Calculated results with some random noise added

approximate HSE06 gives the B_Ga-O_As pair in zinc-blende GaAs (space group F-43m) an energy released by the reaction B_Ga(0) + O_As(+1) → B_Ga–O_As(+1) of 0.16 eV.
approximate HSE06 gives an empty O lattice site adjacent to one Si atom in place of a host Y atom in cubic Y2O3 (space group Ia-3) a complex binding energy, Si_Y(+1) + v_O(+1) → Si_Y–v_O(+2) of 0.21 eV.
approximate HSE06 gives a complex of a B_Ge substitution and a P_Ge substitution in SiGe, ordered as zinc blende (the real alloy is random) a reaction energy gain for B_Ge(-1) + P_Ge(+1) → B_Ge–P_Ge(0) of 0.15 eV.
approximate HSE06 predicts that a nearest-neighbor pair of a Cu_i interstitial and an Al atom occupying a Si site in alpha-quartz SiO2 (space group P3221) has a Fermi-level-dependent binding energy at the valence band's top of 1.1 eV.
approximate HSE06 predicts that Sc at a Mg site paired with an extra, interstitial H atom in MgO (space group Fm-3m) has a binding energy (positive if they attract) (between neutral defects) of 3.07 eV.
approximate HSE06 gives a complex of one F atom in an interstitial position and Si on the In sublattice at nearest-neighbour separation in bixbyite In2O3 (space group Ia-3) (remark: the host may rearrange around Si_In–F_i(+1); Si_In–F_i can rearrange into a lower defect; F_i can rearrange into a lower defect) an energy lowering upon pairing, Si_In(+1) + F_i(0) → Si_In–F_i(+1) of 0.85 eV.
approximate HSE06 predicts that the Si_Hf substitutional defect paired with Lu substituting for Hf at nearest-neighbour distance in monoclinic HfO2 (space group P21/c) (remark: the host may rearrange around Lu_Hf–Si_Hf(+1)) has a complex binding energy for total charge +1 of 0.25 eV.
approximate HSE06 gives a Li atom occupying a Zn site beside Li at a Zn site in wurtzite ZnO (remark: Li_Zn probably holds its hole too weakly here) a binding energy of the -2 complex of -0.66 eV.
approximate HSE06 gives a nearest-neighbor pair of a vacant Cu site and Mg at a Cu site in cuprite Cu2O (remark: the host may rearrange around v_Cu(0)) a binding energy (positive if they attract) (between neutral defects) of 3.94 eV.
approximate HSE06 gives a vacant Al site next to a vacant As site in zinc-blende AlAs (remark: v_Al can rearrange into a lower defect) a E_B (neutral) of 3.19 eV.
approximate HSE06 gives an Al atom occupying a Zn site next to a V_Te vacancy in zinc-blende ZnTe (remark: the host may rearrange around Al_Zn–v_Te(-1); Al_Zn–v_Te can rearrange into a lower defect; v_Te can rearrange into a lower defect) an energy gain upon Al_Zn(+1) + v_Te(0) + 2 e⁻ → Al_Zn–v_Te(-1) of 1.64 eV.
approximate HSE06 predicts that N substituting for O as a nearest neighbour of one Si atom in place of a host Hf atom in HfZrO4 (space group Pc) (an ordered alloy) (remark: N_O–Si_Hf(+4) has rearranged away from the named sites) has a pair binding energy (N_O(+4) + Si_Hf(0) → N_O–Si_Hf(+4)) of 2.79 eV.
approximate HSE06 gives a single Ta atom replacing W immediately neighbouring the H_i defect in bulk 2H-WS2 a binding energy (positive if they attract) (between neutral defects) of 1.88 eV.
approximate HSE06 predicts that a B atom occupying a C site paired with B at a C site in diamond has a charge-conserving binding energy for B_C(-1) + B_C(-1) → B_C–B_C(-2) of -2.46 eV.
approximate HSE06 predicts that P on Si's site next to Si on N's site in β-Si3N4 (space group P63/m) (remark: P_Si–Si_N(+2) can rearrange into a lower defect; the host may rearrange around P_Si–Si_N(+2); P_Si–Si_N can rearrange into a lower defect) has a reaction energy gain for P_Si(+1) + Si_N(+1) → P_Si–Si_N(+2) of 0.02 eV.
approximate HSE06 gives the nearest-neighbour pair of Na at a site normally held by Sn and one H atom in an interstitial position in litharge-type SnO a binding energy at E_F = the valence band's top of 0.89 eV.